Estimated by a model fitted to DFT

compound  theory  remark  work of separation [J/m²]
Pt3Sn(111) on LaGaO3(120) (orthorhombic perovskite structure)  ML-estimated r²SCAN+rVV10  this method failed a lab check: a work of adhesion's change between two substrates  1.31
Cmcm NiB(110) on P-3m1 MgI2(01-11)  ML-estimated r²SCAN+rVV10  this method failed a lab check: work of separation  0.93
B2 SmRh(110) on top of rhombohedral Pt<sub>3</sub>Te<sub>4</sub>(0001)  ML-estimated r²SCAN+rVV10  -  1.76
antifluorite Rh<sub>2</sub>P(111) on top of scheelite-type CaZnF<sub>4</sub>(112)  ML-estimated r²SCAN+rVV10  this method failed a lab check: work of separation  0.77
Pnma IrGe(011) on Cmc21 Si2N2O(100)  ML-estimated r²SCAN+rVV10  this method failed a lab check: work of separation  1.92
double perovskite Ca<sub>3</sub>WO<sub>6</sub>(010) on top of B1 KF(100)  ML-estimated r²SCAN+rVV10  -  0.58
cubic ZrRh<sub>3</sub>(100) on top of cubic SrF<sub>2</sub>(110)  ML-estimated r²SCAN+rVV10  this method failed a lab check: work of separation  1.08
monoclinic TaSb<sub>2</sub>(10-1) on top of hcp Er(0001)  ML-estimated r²SCAN+rVV10  -  2.44
tetragonal TaO<sub>2</sub>(100) on top of tetragonal NdOBr(001)  ML-estimated r²SCAN+rVV10  this method failed a lab check: work of separation  0.31
Fm-3m Ir2P(100) on I41/amd YSi2(101)  ML-estimated r²SCAN+rVV10  -  5.21
R-3m Bi2Te3(0001) on Fm-3m Na2S(111)  ML-estimated r²SCAN+rVV10  -  0.34
cubic ZrRu(110) on top of chalcopyrite AgInTe<sub>2</sub>(110)  ML-estimated r²SCAN+rVV10  this method failed a lab check: work of separation  1.98
tetragonal TaO<sub>2</sub>(100) on top of cementite-type Cr<sub>3</sub>C(010)  ML-estimated r²SCAN+rVV10  -  3.03
3C-Ag(110) on top of cubic SrHg(111)  ML-estimated r²SCAN+rVV10  -  1.6
trigonal NiTe<sub>2</sub>(0001) on top of hexagonal Si<sub>3</sub>N<sub>4</sub>(0001)  ML-estimated r²SCAN+rVV10  this method failed a lab check: work of separation  0.96
β-DyH<sub>2</sub>(111) on top of CaCu5-type YCo<sub>5</sub>(10-10)  ML-estimated r²SCAN+rVV10  -  2.61
rhombohedral LiCoO2 (0001) on a tetragonal La2Pd2O5 (110) substrate  ML-estimated r²SCAN+rVV10  -  1.48
tetragonal Nb<sub>5</sub>Te<sub>4</sub>(110) on top of fcc Cu(110)  ML-estimated r²SCAN+rVV10  -  1.55
trigonal Sc<sub>2</sub>C(0001) on top of cubic InAs(110)  ML-estimated r²SCAN+rVV10  this method failed a lab check: work of separation  2.2
orthorhombic YGe(001) on top of tetragonal AlInP<sub>2</sub>(100) [zincblende (110)]  ML-estimated r²SCAN+rVV10  this method failed a lab check: work of separation  1.26
cubic Cu<sub>3</sub>Au(100) on top of hexagonal Sr(10-10)  ML-estimated r²SCAN+rVV10  -  2.13
cubic YB<sub>12</sub>(110) on top of hexagonal Nb<sub>2</sub>GaC(0001)  ML-estimated r²SCAN+rVV10  -  5.1
antifluorite Ir<sub>2</sub>P(111) on top of cubic Mo<sub>3</sub>Ga(110)  ML-estimated r²SCAN+rVV10  -  4.53
Sn(100) coating on NaCl(110) (rock salt type)  ML-estimated r²SCAN+rVV10  this method failed a lab check: a work of adhesion's change between two substrates  0.3
marcasite-type NiSb<sub>2</sub>(101) on top of cubic CaTe(100)  ML-estimated r²SCAN+rVV10  this method failed a lab check: work of separation  0.54
I4/mcm CuAl2(110) on I4/mcm Ta2Ni(110)  ML-estimated r²SCAN+rVV10  -  4.76
P3221 CaIr2P2(10-10) on Pm-3m Ca3BiN(100)  ML-estimated r²SCAN+rVV10  -  1.58
orthorhombic PdGe(111) on top of cubic TaC(100)  ML-estimated r²SCAN+rVV10  -  1.71
Zn(0001) coating on ZrO<sub>2</sub>(110) (polar orthorhombic hafnia structure)  ML-estimated r²SCAN+rVV10  this method failed a lab check: a work of adhesion's change between two substrates  0.96
tetragonal CuAl<sub>2</sub>(211) on top of cubic ErSb(100)  ML-estimated r²SCAN+rVV10  -  1.42
trigonal CuScS<sub>2</sub>(11-20) on top of orthorhombic MgB<sub>7</sub>(011)  ML-estimated r²SCAN+rVV10  -  1.86
tetragonal CoPt(100) on top of orthorhombic IrSi(101)  ML-estimated r²SCAN+rVV10  -  3.73